Estimates, from a fitted model

For each compound: ML-estimated bulk modulus [GPa]; ML-estimated average volume per atom [Å^3]; ML-estimated thermal conductivity [W/(m K)]; ML-estimated heat of formation [eV per atom]; ML-estimated θ_D [K]
IrPS$_{0.9}$O$_{0.1}$: 207 14.83 17 -0.86 430
SePd$_3$: 130 15.75 4.8 -0.19 220
MnRh$_3$: 215 13.72 48 -0.20 430
BaZn$_5$W$_3$Se$_{12}$: 34.2 24.4 1.2 -0.76 200
La$_3$Co$_2$O$_7$ (Cmcm, No. 63): 137 12.78 2.5 -2.84 380
Nb$_{0.2}$Mo$_{0.8}$: 245 15.94 120 -0.07 420
FeSb$_2$O$_6$: 178 11.37 13 -1.63 510
Al$_3$BiO$_6$: 105 11.82 4.1 -2.82 480
LaCo$_{0.44}$Nb$_{0.56}$O$_3$: 150 12.70 2.0 -3.14 420
Ni$_3$Se$_8$: 71 18.67 9 -0.27 280
Ba$_2$EuTl$_2$Cu$_{1.9}$Ni$_{0.1}$O$_8$: 108 14.84 1.9 -1.87 300
CaB$_3$PO$_8$: 96 10.14 3.3 -2.88 660
P$_2$S$_3$: 13.7 23.1 2.9 -0.25 230
Te$_2$GeO$_4$: 38.3 16.44 2.3 -1.26 270
P$_{11}$Pd$_3$: 105 17.33 11 -0.34 420
RbAgF$_4$: 21.4 17.98 1.1 -1.83 180